Estimates, from a fitted model

# ML-estimated thermal conductivity k [W/(m K)]; ML-estimated enthalpy of formation ΔH_f [eV/atom]
Al2 Ge5: 22.9 -0.04
Ca1 H12 K6 Mn2: 2.17 -0.31
Zr1.064Yb0.056Hf0.98In0.9: 11.9 -0.35
Ti2Nb3Al3O16: 2.19 -3.17
Mg3Al2Ge3O12: 4.30 -2.75
BSi1.98Sn0.02As: 55 -0.13
Ag5 Bi6 Na1 Te12: 0.54 -0.24
Rb2TeBr2.3Cl3.7: 0.491 -1.33
Ag3AsS3.9Se0.1 (P-43m): 0.384 -0.15
Si0.95Ge0.05O2: 4.72 -3.08
SrIn7AgTe4Se8: 0.56 -0.69
Mg0.04Hg0.96Te: 1.19 -0.19
Bi1 Co1 Ti1: 13.6 -0.36
Y3(BO3)Se3: 2.21 -2.72
Mn1 P1 S1: 9.0 -0.65
RbNa5P3: 1.22 -0.50
Tl0.6664Cu0.0136Ag0.3InTe2: 0.368 -0.37
As1 Ni1 Rb1: 8.1 -0.41
Nb5Se1.84O0.16 (I4/mmm): 6.7 -0.55
Ba3MgAl2O7: 1.81 -3.28
F5 Mg2 Rb1: 2.96 -3.66
Dy2 Er2 Nd2 O21 Si6: 2.37 -3.54
KLa4As2: 1.28 -0.92
Cs4 I24 Ti5: 0.394 -1.04
Ag4 Cs1 Fe5 Ge4 O18: 2.09 -1.54
Ca1 P5 Pd9: 12.0 -0.68
potassium thiogallate: 2.77 -1.26
Cu0.405Tl0.045Ag0.5InSe2: 1.28 -0.48
As5 Co12: 2.22 -0.17
Co2.96In0.04O4: 10.2 -1.36
Br1 Se2: 1.27 -0.13
F24 Fe3 Hf1 Li2 Sn3: 1.44 -2.84